Neural-network predictions for possibly hypothetical materials (not first-principles results)

We ran ML-DFT (r2SCAN) on ordered Sc$_7$In$_{0.5}$Al$_{0.5}$ [P4/mmm] and found that its density of states at the Fermi energy is 0.9 per eV per atom.